# Approximate values from a learned model for known or invented materials (not simulated directly)

formula  symmetry  system  method  remark  electron affinity [eV]
ordered CuIn₀.₅Ga₀.₅Cl₂ (102) surface  I4̄, tetragonal  from the bulk band edges  ML-DFT-r2SCAN  -  3.5
AgBaTeF (001) surface  P4/nmm, tetragonal  from the bulk band edges  ML-r2SCAN+rVV10  -  3.0
Bi2AsSe2  C2/m  (100) surface, from the bulk band edges  ML-r2SCAN+rVV10  -  4.5
rubidium germanium chloride (RbGeCl₃)  P4mm, tetragonal  (001) slab, from the bulk band edges  ML-r2SCAN+rVV10  -  2.9
CuLiNaP (110) surface  P4̄3n, cubic  from the bulk band edges  ML-DFT-HSE06  -  1.7
Zn₂CaO₃ (100) surface  Pmmn, orthorhombic  from the bulk band edges  ML-DFT-HSE06  -  2.5
VGaO4  P213  (100) surface, from the bulk band edges  ML-DFT-HSE06  -  4.2
ordered AgIn₀.₅Ga₀.₅TeSe (201̄) surface  C2, monoclinic  from the bulk band edges  ML-DFT-HSE06  -  4.6
CaYAgSe3  P21/m  (001) surface, from the bulk band edges  ML-DFT-HSE06  -  3.9
AlVO₄ (001) surface  I4₁/amd, tetragonal  from the bulk band edges  ML-DFT-HSE06  -  4.8
Er3CuSnS7  P63  (11-20) surface, from the bulk band edges  ML-DFT-r2SCAN  4f levels left out  3.6
Mn₃CoO₇ (101̄4) surface  R3̄, rhombohedral  from the bulk band edges  ML-r2SCAN+U  -  5.7
La₄Ba₃O₉ (21̄1̄6) surface  R3̄, rhombohedral  from the bulk band edges  ML-DFT-r2SCAN  -  0.3
CoRb₃Cl₅ (100) surface  I4/mcm, tetragonal  from the bulk band edges  ML-DFT-HSE06  -  2.1
AgFeIn2Se4  I-4  (110) surface, from the bulk band edges  ML-DFT-HSE06  -  4.7
yttrium pyrosilicate (Y₂Si₂O₇)  P2₁/c, monoclinic  (011) slab, from the bulk band edges  ML-DFT-r2SCAN  -  1.0